Surrogate-model predictions

Pm-3n W(110) deposited on P4/mmm TaRu(101) by surrogate r2SCAN+rVV10 → work of separation (WoS) 5.18 J m-2
Pd(001) on YTaO4(−111) (M′-fergusonite structure) by surrogate r2SCAN+rVV10 (remark: this method failed a lab check: a work of adhesion's change between two substrates) → interfacial cleavage energy 1.06 J m-2
Pnma CaZrO3(010) deposited on P21/c NdS2(010) by surrogate r2SCAN+rVV10 → work of separation (WoS) 1.18 J m-2
P63/mmc ZrNi3(10-11) deposited on Pmmn Cu3Al(001) by surrogate r2SCAN+rVV10 → work of separation (WoS) 4.06 J m-2
Pm-3m TmAu(110) on Pnma Ca2Ge(100) by surrogate r2SCAN+rVV10 (remark: this method failed a lab check: work of separation) → work of separation (WoS) 1.26 J m-2
P-3m1 PtTe2(0001) deposited on Fm-3m ScSb(100) by surrogate r2SCAN+rVV10 → work of separation (WoS) 0.48 J m-2
Fm-3m Co2FeAl(110) deposited on Pm-3m YPt3(111) by surrogate r2SCAN+rVV10 → work of separation (WoS) 3.56 J m-2
Y(0001) in contact with Si3N4(0001) (β-silicon nitride type) by surrogate r2SCAN+rVV10 (remark: this method failed its lab check) → interfacial cleavage energy 3.11 J m-2
I4/m Ti4O5(101) deposited on Fm-3m Co2MnSi(211) by surrogate r2SCAN+rVV10 → work of separation (WoS) 3.5 J m-2
Fd-3m LiZn(111) on Fm-3m Ag(111) by surrogate r2SCAN+rVV10 → work of separation (WoS) 1.48 J m-2
Fm-3m HoS(100) on P63/mcm Zr5Al3C(10-10) by surrogate r2SCAN+rVV10 → work of separation (WoS) 1.62 J m-2
Fm-3m Ir2P(111) on Pm-3m PdCu3(111) by surrogate r2SCAN+rVV10 → work of separation (WoS) 3.15 J m-2